Machine-learning estimates, not calculations

A complex of a single N atom replacing O and a single P atom replacing O at nearest-neighbour separation in HfZrO4 (Pc) (an ordered alloy) was studied in ML-estimated HSE06, where its binding energy associated with N_O(+1) + P_O(+5) → N_O–P_O(+6) equals 2.28 eV.
Within ML-predicted HSE06, a nearest-neighbor pair of Ti in place of one Al atom and substitutional Fe on the Al sublattice in corundum (Al2O3) is found to have a Fermi-level-dependent binding energy at the conduction band's bottom of -0.43 eV.
The nearest-neighbour configuration of one P atom in place of a host C atom and N occupying one Si site in 3C-SiC was studied in surrogate HSE06, where its fixed-charge binding energy (q = +1) equals 1.3 eV.
Within ML-HSE06, indium in place of one silicon atom next to a silicon vacancy in SiGe, ordered as zinc blende (the real alloy is random) is found to have a E_B (neutral) of 0.7 eV.
Within estimated HSE06, the nearest-neighbour pair of the N_i defect and an extra Fe atom between lattice sites in monoclinic HfO2 is found to have a binding energy (positive if they attract) (between neutral defects) of 1.96 eV.
Within ML-estimated HSE06, a complex of a single W atom replacing Ga and Fe occupying one Ga site at nearest-neighbour separation in β-Ga2O3 is found to have a neutral-state association energy of 0.25 eV.
Within estimated HSE06, Y on Si's site next to a vacancy of Si in quartz (SiO2) (P3221) is found to have a charge-conserving binding energy for Y_Si(-1) + v_Si(0) → Y_Si–v_Si(-1) of 3.12 eV.
An extra, interstitial H atom beside C at an As site in ZB GaAs was studied in ML-predicted HSE06, where its complex binding energy, C_As(-1) + H_i(+1) → C_As–H_i(0) equals 1.36 eV.
The Al-on-Si substitution and a single Cl atom replacing O side by side in HfSiO4 (I41/amd) was studied in estimated HSE06, where its binding energy of the +1 complex equals 0.94 eV.
Be at a site normally held by Si and O substituting for Si on neighbouring sites in c-Si was studied in surrogate HSE06, where its energy released by the reaction Be_Si(-2) + O_Si(+1) → Be_Si–O_Si(-1) equals 1.8 eV.
The nearest-neighbour configuration of Be at a site normally held by Al and Cd at a site normally held by Al in w-AlN was studied in surrogate HSE06, where its E_B (neutral) equals 0.31 eV.
Within ML-HSE06, a single Ge atom replacing B adjacent to the W_B substitutional defect in hexagonal BN is found to have a binding energy (positive if they attract) (Ge_B(+1) + W_B(+3) → Ge_B–W_B(+4)) of -2.26 eV.
One Nb atom in place of a host Ge atom next to a single Te atom replacing O in rutile GeO2 (P42/mnm) was studied in ML-estimated HSE06, where its binding energy with the Fermi level at mid-gap equals 0.14 eV.
Within ML-HSE06, Ti replacing a Ga atom beside a P atom occupying a N site in hexagonal GaN is found to have an energy gain upon P_N(0) + Ti_Ga(0) → P_N–Ti_Ga(0) of 0.19 eV.